Bi2CoSc6 (space group I4/mmm)
functional: ML-r²SCAN
wavelength of the reflectance dip: 540 nm

Y6C2OCr3 (space group C2/m)
functional: ML-r²SCAN
wavelength of the reflectance dip: 485 nm

LaZn4Mn (space group F-43m)
functional: ML-r²SCAN
wavelength of the reflectance dip: 539 nm

CoCa2AsN (space group P4/mmm)
functional: ML-r²SCAN
wavelength of the reflectance dip: 533 nm

Y5ZrZn6 (space group Immm)
functional: ML-r²SCAN
wavelength of the reflectance dip: 442 nm

Zn3Hf18Ba2Ge7P (space group P-6m2)
functional: ML-r²SCAN
wavelength of the reflectance dip: 545 nm

Au6YCa5 (space group Immm)
functional: ML-r²SCAN
wavelength of the reflectance dip: 483 nm

Zr2NiRu (space group P4mm)
functional: ML-r²SCAN
wavelength of the reflectance dip: 455 nm

AlTaPd2 (space group P4/mmm)
functional: ML-r²SCAN
wavelength of the reflectance dip: 440 nm

RuBe4SmLa2C6 (space group P2/m)
functional: ML-r²SCAN
wavelength of the reflectance dip: 500 nm

AuCuPd2Nb4 (space group R-3m)
functional: ML-r²SCAN
wavelength of the reflectance dip: 434 nm

AuPt9FeZn13Mg (space group P-3m1)
functional: ML-r²SCAN
wavelength of the reflectance dip: 454 nm

La4GeBi2Te (space group P2/m)
functional: ML-r2SCAN+rVV10
wavelength of the reflectance dip: 602 nm

Zn5Pt6Mn (space group Cmmm)
functional: ML-r²SCAN
wavelength of the reflectance dip: 519 nm

ordered Ba0.5Ca0.5Sn2 (space group F-43m)
functional: ML-r²SCAN
wavelength of the reflectance dip: 436 nm

Ti4CuMg (space group C2/m)
functional: ML-r²SCAN
wavelength of the reflectance dip: 474 nm